{"formula": "ordered Cd0.5Zn0.5Sb2", "sg": "#19", "xc": "ML-DFT (r2SCAN)", "heat of formation [eV atom⁻¹]": -0.07}
{"formula": "SnSc2Y", "sg": "#51", "case": "Sc vacancy diffusion, path: the easiest", "xc": "ML-r2SCAN on a learned potential's paths", "migration energy [eV]": 0.83}
{"formula": "TiCuGe", "sg": "F-43m", "xc": "ML-r2SCAN, quasi-harmonic to first order", "αV/3 at 300 K (r2SCAN) [×10⁻⁶ K⁻¹]": 11.3}
{"formula": "Sn2Al7", "sg": "#53", "xc": "ML-DFT (r2SCAN)", "heat of formation [eV atom⁻¹]": 0.15}
{"formula": "CoAl(110) on Y2Si2O7(110)", "xc": "ML-r2SCAN+rVV10", "remark": "this method failed a lab check", "reversible work per unit area to separate the interface into two free surfaces [J m⁻²]": 1.04}
{"formula": "Ru in Rh at 900 K", "xc": "ML-DFT (r2SCAN)", "free energy change per solute atom on segregation from the bulk to grain boundaries [eV]": -0.10}
{"formula": "Nb8Te2P6Se9I12", "sg": "#2", "xc": "ML-r2SCAN+rVV10", "shear elastic modulus [GPa]": 11.6}
{"formula": "Sb2S3(100)/SrAgP(0001) heterojunction", "xc": "ML-r2SCAN+rVV10 with HSE06 band edges", "valence-band edge of the film above that of the substrate [eV]": -1.75}
{"formula": "TaNbNiRh", "sg": "P-6", "xc": "ML-r2SCAN+rVV10", "estimated band gap Eg [eV]": 0.00}
{"formula": "NbAg3Se2S2", "sg": "#35", "case": "Ag antisite on the Nb site, under the most favorable growth conditions for the defect", "xc": "ML-r2SCAN with HSE06 band edges", "remark": "further charges may be stable", "ΔHf (EF = E_VBM + Eg/2) [eV]": 2.20}
{"formula": "AlBi2Tm2", "sg": "#127", "case": "Al/Bi site exchange, charge: 0", "xc": "ML-DFT (r2SCAN)", "energy required to interchange two atoms on nearby lattice sites [eV]": 1.08}
{"formula": "MoSiO5(012) surface", "sg": "#62", "xc": "ML-DFT (r2SCAN)", "IP [eV]": 8.27}
{"formula": "Na8CsI", "sg": "#160", "xc": "ML-DFT (r2SCAN)", "unscreened plasma frequency ωp from the r²SCAN functional [eV]": 3.77}
{"formula": "PtPd8Y2Sr", "sg": "#166", "xc": "ML-DFT (r2SCAN)", "shear elastic modulus [GPa]": 44.5}
{"formula": "Ti4SrBa3O12", "sg": "#107", "case": "Cr-on-Ti substitution", "xc": "an ML model of the study of a defect (r2SCAN, against HSE06's band edges)", "remark": "further charges may be stable", "E_f(defect) at EF = (EV + EC)/2 for the most favorable chemical potentials [eV]": 0.09}
{"formula": "SrGa2Se4", "sg": "Cccm", "xc": "ML-r2SCAN and r2SCAN+rVV10", "static k value": 9.5}